These calculated values have been blurred a little, so none is exact.

At the approximate PBE0 level, the association energy (F(O)[1+] + La(Hf)[1-] -> (F(O)–La(Hf))[0], energy cost of separating the pair) for the F(O)-La(Hf) associate in zircon-type HfSiO₄ is 0.45 eV.
The approximate PBE0 prediction for the association energy (C(O)[2-] + Hf(Al)[1+] -> (C(O)–Hf(Al))[1-], energy cost of separating the pair) of the C(O)-Hf(Al) associate in alpha-Al₂O₃ is 1.96 eV.
Note that the approximate DFT (r2SCAN) association energy (F(O)[1+] + Sc(Ti)[1-] -> (F(O)–Sc(Ti))[0], energy cost of separating the pair) for the F(O)-Sc(Ti) associate in tetragonal TiSrO₃ (remark: sensitive to the host's soft mode; the perfect host can distort, which the reference lacks) is 0.1 eV.
We report the approximate hybrid DFT (HSE06) association energy (Cu(Ga)[2-] + Si(Ga)[1+] -> (Cu(Ga)–Si(Ga))[1-], energy cost of separating the pair) for the Cu(Ga)-Si(Ga) associate in GaAs as 0.77 eV.
The value we adopt for the approximate DFT (r2SCAN) association energy (Be(Si)[2-] + Cl(C)[1+] -> (Be(Si)–Cl(C))[1-], energy cost of separating the pair) of Be on Si's site next to Cl on C's site in 4H-SiC (P63mc) is about 3.12 eV.
In the approximate PBE0 description of Al on Zr's site next to F on O's site in HfZrO4 (Pc, an ordered alloy), the association energy (Al(Zr)[1-] + F(O)[0] -> (Al(Zr)–F(O))[1-], energy cost of separating the pair) is about 0.6 eV.
The entry for the Y(Al)-V(N) associate in AlN records the approximate PBE0 association energy (Y(Al)[0] + V(N)[3+] -> (Y(Al)–V(N))[3+], energy cost of separating the pair) as 1.0 eV.
With approximate hybrid DFT (HSE06), the association energy (EF at the VBM, energy cost of separating the pair) for the B(Si)-C(N) associate in Si₂N₂O (Cmc2₁) (remark: B_Si–C_N(+2) has rearranged away from the named sites; the host may rearrange around B_Si–C_N(+2); B_Si–C_N can rearrange into a lower defect) is about 2.30 eV.
Density functional theory with approximate DFT (r2SCAN) puts the association energy (Be(Ga)[1-] + Mn(Ga)[1-] -> (Be(Ga)–Mn(Ga))[2-], energy cost of separating the pair) for Be on Ga's site next to Mn on Ga's site in wurtzite GaN (P63mc) at about -0.58 eV.
In approximate PBE0, the association energy (Si(Zr)[2-] + Ta(Zr)[0] -> (Si(Zr)–Ta(Zr))[2-], energy cost of separating the pair) associated with the Si(Zr)-Ta(Zr) associate in monoclinic ZrO₂ (P2₁/c) (remark: some electrons of Si_Zr–Ta_Zr(-2) may be the host's own; some electrons of Si_Zr(-2) may be the host's own) is about 0.01 eV.
Note on the Nᵢ-Nᵢ associate in m-HfO₂ (remark: the host may rearrange around N_i–N_i(-4); N_i–N_i(-4) may not be converged; N_i(-3) can rearrange into a lower defect; the host may rearrange around N_i(-3); N_i can rearrange into a lower defect): association energy (Nᵢ[3-] + Nᵢ[1-] -> (Nᵢ–Nᵢ)[4-], energy cost of separating the pair) with approximate DFT (r2SCAN) is about 1.24 eV.
In the approximate DFT (r2SCAN) description of the Hᵢ-Hᵢ associate in GaSb (remark: the host may rearrange around H_i(-1)), the association energy (Hᵢ[1-] + Hᵢ[1+] -> (Hᵢ–Hᵢ)[0], energy cost of separating the pair) is about 2.03 eV.
The approximate PBE0 prediction for the association energy (Mg(Hf)[2-] + Ti(Hf)[2-] -> (Mg(Hf)–Ti(Hf))[4-], energy cost of separating the pair) of the Mg(Hf)-Ti(Hf) associate in o-HfO₂ (Pca2₁) (remark: Mg_Hf–Ti_Hf(-4) may not be converged) is about -0.45 eV.
For the association energy (EF at the VBM, energy cost of separating the pair) of the In(Zn)-Sn(Zn) associate in ZnO, approximate hybrid DFT (HSE06) yields about -0.96 eV.
For the association energy (Ge(Si)[0] + Kᵢ[1-] -> (Ge(Si)–Kᵢ)[1-], energy cost of separating the pair) of the Ge(Si)-Kᵢ associate in α-quartz SiO₂ (P3₂21) (remark: the host may rearrange around Ge_Si–K_i(-1); the host may rearrange around K_i(-1)), approximate DFT (r2SCAN) yields 3.0 eV.
